Approximate values from a learned model for real and hypothetical materials.

## double perovskite O6SbSr2Tm
ML-r2SCAN results
direction-averaged phonon thermal conductivity of the isotopically pure crystal at 300 K from the Boltzmann transport equation with r2SCAN: 3.8 W/(m K)

## Ba3Mg2O12SrW2 [P1], calculated at 300 K
ML-r2SCAN results
isotope-pure lattice thermal conductivity (LTC): 2.56 W/(m K)

## Be2GeTe4 [I-4]
ML-r²SCAN+rVV10 results
direction-averaged phonon thermal conductivity of the isotopically pure crystal at 300 K from the Boltzmann transport equation with r2SCAN: 10.9 W/(m K)

## Bi2Ge2O5 [Pna21]
ML-r2SCAN results
direction-averaged phonon thermal conductivity of the isotopically pure crystal at 300 K from the Boltzmann transport equation with r2SCAN: 1.50 W/(m K)